Estimates, from a fitted model

Columns: ML-estimated formation enthalpy [eV/atom]; ML-estimated bulk modulus K [GPa]; ML-estimated melting point T_m [kelvin]; ML-estimated heat conductivity [W/(m K)]; ML-estimated Young's modulus [GPa]
Lu7BBr12 is -1.76 28.8 1200 0.77 36.1
Fm-3m Au3Bi is 0.04 114 920 30.2 62
SO is -0.85 9.1 290 4.33 16.5
Te3F2 is -0.99 25.4 650 1.21 32.8
Li2Mg3Zn6SeS9 is -1.27 61 1500 2.81 67
Ni3Ge4 is -0.27 136 1000 28.8 161
GdCo0.5V0.5O2.968 is -2.97 166 1900 2.66 169
SrCo4Sb12 is -0.23 91 1200 2.49 131
TaCu3 is 0.03 165 1500 45.1 171
P-6 KTbF4 is -4.01 65 1200 3.11 76
RbGaO2 is -2.14 74 1700 4.24 85
R-3m CsHoO2 is -3.00 87 2000 2.13 122
Fe2.83O3S is -1.36 99 1300 3.17 98
Pnma Sr3Te3I is -1.82 29.6 1500 0.91 40.4
LiS2 is -0.75 34.6 700 2.91 54
Rb2PbF6 (rubidium hexafluoroplumbate) is -2.57 20.1 830 1.49 24.4
PrNb2 is 0.03 90 1600 10.8 58
Pd7As is -0.21 170 1400 18.9 112
Fm-3m Cr23Ni6 is 0.06 187 1700 8.0 251
Cs3KNa3FeF9 is -2.86 36.3 900 0.87 39.5
Si6Mo is -0.19 149 1600 18.9 289
LaTbSBrCl3 is -2.56 43.1 1100 0.79 52
Ru2ON2 is -0.18 235 1500 20.7 224
LaAsSe4 is -0.98 36.7 1100 1.10 41.9
InSbS4 is -0.40 27.1 900 1.54 37.4
C2/m CoFe13 is -0.01 158 1600 60 202
Ce0.97Nd0.03B6.2 is -0.55 174 2900 43.8 281
Rb2NaLuF6 is -3.60 40.6 1300 1.72 56
KMnB2F9 is -3.12 23.5 620 1.57 28.7
AlC is -0.17 181 2100 24.3 286
Ba3Pd is -0.34 14.0 860 1.08 15.9
SiB2Te2Se3 is -0.22 20.1 810 3.54 32.3